Estimated by a model fitted to DFT

BaNb4O6(001)/CoPt(001)
functional: ML-predicted r2SCAN+rVV10
work of separation: 1.96 J/m²

Pm-3m SrTl(110) on P-43m Cu3TaS4(110)
functional: ML-predicted r2SCAN+rVV10
remark: this method failed a lab check: work of separation
work of separation: 1.46 J/m²

Pm-3m NdCd(100) on I41/amd YSi2(001)
functional: ML-predicted r2SCAN+rVV10
work of separation: 2.77 J/m²

TiAl3(101)/CdAs2(110)
functional: ML-predicted r2SCAN+rVV10
remark: this method failed a lab check: work of separation
work of separation: 1.93 J/m²

Ru5Si3(110)/ZnSiAs2(110)
functional: ML-predicted r2SCAN+rVV10
remark: this method failed a lab check: work of separation
work of separation: 2.83 J/m²

Pa(101)/YCu5(10-10)
functional: ML-predicted r2SCAN+rVV10
work of separation: 3.68 J/m²

Pd2B(110)/Tb(0001)
functional: ML-predicted r2SCAN+rVV10
work of separation: 3.67 J/m²

PdAs2(110)/YZn(110)
functional: ML-predicted r2SCAN+rVV10
work of separation: 2.88 J/m²

ZrS(001)/GaF3(01-12)
functional: ML-predicted r2SCAN+rVV10
remark: this method failed a lab check: work of separation
work of separation: 0.98 J/m²

TiRe(110)/TaN(10-10) (P-6m2)
functional: ML-predicted r2SCAN+rVV10
work of separation: 3.95 J/m²

CaCl2(010)/MnPS3(001)
functional: ML-predicted r2SCAN+rVV10
work of separation: 0.19 J/m²

VS4(11-1)/PbBr2(001)
functional: ML-predicted r2SCAN+rVV10
work of separation: 0.27 J/m²

PtIn2(111)/cubic TaN(100)
functional: ML-predicted r2SCAN+rVV10
work of separation: 1.38 J/m²

AlB2-type YSi2(10-10)/TiS2(0001)
functional: ML-predicted r2SCAN+rVV10
remark: this method failed a lab check: work of separation
work of separation: 0.57 J/m²

Cu6Sn5(001)/TmMg(100)
functional: ML-predicted r2SCAN+rVV10
work of separation: 2.82 J/m²

Nb(110)/fcc Co(100)
functional: ML-predicted r2SCAN+rVV10
work of separation: 4.83 J/m²

BaTe(100)/Ba2ZnSb2(010)
functional: ML-predicted r2SCAN+rVV10
work of separation: 0.75 J/m²

ScF3(110)/ScAlN2(110) [wurtzite (10-10)]
functional: ML-predicted r2SCAN+rVV10
work of separation: 1.49 J/m²

HoTl(110)/MoO3(100)
functional: ML-predicted r2SCAN+rVV10
remark: this method failed a lab check: work of separation
work of separation: 3.1 J/m²

V5Si3(100)/TiH2(112)
functional: ML-predicted r2SCAN+rVV10
work of separation: 3.14 J/m²

I41/amd Sn(100) on P63/mmc CuAlO2(11-20)
functional: ML-predicted r2SCAN+rVV10
remark: this method failed a lab check: work of separation
work of separation: 0.63 J/m²

NbBO4(110)/SrTiO3(100)
functional: ML-predicted r2SCAN+rVV10
work of separation: 1.31 J/m²

Ce(001) on PdSi(011) (MnP structure)
functional: ML-predicted r2SCAN+rVV10
remark: this method has passed no lab check, and failed one on pairs that react
work of separation: 3.14 J/m²

TiAl(001)/CoSi(110)
functional: ML-predicted r2SCAN+rVV10
work of separation: 4.19 J/m²

YPd3(100)/Cu2CdSnS4(001)
functional: ML-predicted r2SCAN+rVV10
remark: this method failed a lab check: work of separation
work of separation: 2.01 J/m²

Mo2C(101)/Cs2HgO2(110)
functional: ML-predicted r2SCAN+rVV10
remark: this method failed a lab check: work of separation
work of separation: 1.39 J/m²

Ti2GaC(0001)/CaHCl(001)
functional: ML-predicted r2SCAN+rVV10
remark: this method failed a lab check: work of separation
work of separation: 0.84 J/m²

HgIn(01-12)/HoTl(100)
functional: ML-predicted r2SCAN+rVV10
work of separation: 2.15 J/m²

Nb3Se4(11-20)/Mo3Si(100)
functional: ML-predicted r2SCAN+rVV10
work of separation: 1.94 J/m²

Ir(111)/Pb(111)
functional: ML-predicted r2SCAN+rVV10
work of separation: 2.88 J/m²

Nb2AlC(10-10)/BP(110)
functional: ML-predicted r2SCAN+rVV10
remark: this method failed a lab check: work of separation
work of separation: 2.19 J/m²

TaMoN(001)/cubic PbTiO3(100)
functional: ML-predicted r2SCAN+rVV10
remark: this method failed a lab check: work of separation
work of separation: 1.87 J/m²